Estimated by a model fitted to DFT

Formula; Functional; Interfacial work of separation [J m-2]
hexagonal Nb5N6(10-10) deposited on cubic YZn(110); ML-r2SCAN+rVV10; 3.43
Fm-3m Co2MnSn(100) on P-6m2 TaN(10-10); ML-r2SCAN+rVV10; 3.7